Estimates, from a fitted model

For each compound: ML-estimated Debye temperature [kelvin]; ML-estimated thermal conductivity k [W m⁻¹ K⁻¹]; ML-estimated Youngs modulus [GPa]; ML-estimated bulk modulus [gigapascals]
ErPt: 210, 30, 110, 120
NbBaLa [Im3̄m]: 136, 6.6, 31, 25
K₂Ni₃P₄H₄O₁₂: 407, 2.9, 70, 46
YbW2.3Al8Si2.7: 420, 8.0, 190, 130
YbNb6Sn6: 334, 4.3, 180, 120
YbTeAs: 206, 1.4, 77, 58
Rb2AuBi: 105, 0.73, 17, 15
Mn2Sn2S7As2: 240, 1.1, 45, 30
Ba₉Mg₃₈: 268, 18, 40, 27
Nd₁₆Sn₃Al₁₀: 237, 2.8, 78, 56
Ta₀.₉₆Re₀.₀₄: 266, 35, 200, 210
Ba₂Cr₃Te₂As₂: 222, 2.1, 67, 49
SrSnP₃: 287, 1.6, 73, 49
NdIn2Si2: 268, 26, 90, 70
Nb₀.₇₃Hf₀.₂₇: 208, 19, 77, 150
ZrIr₂Al: 326, 31, 250, 240
Y₃Tm₅O₁₂: 422, 6.7, 180, 150
Ni₅.₇₆Co₀.₂₄Fe₆C: 397, 16, 180, 180
CaZr2Sb2: 260, 10, 100, 71
Zr₂Ni₀.₈₃Fe₀.₁₇: 224, 6.5, 71, 110
La₃V₂₀As₆: 392, 10, 170, 130
OAu₅: 124, 17, 49, 110
PrGe₁₂Ru₄ [Im3̄]: 350, 3.0, 170, 130
Ni₁₃Pt₉: 333, 80, 220, 220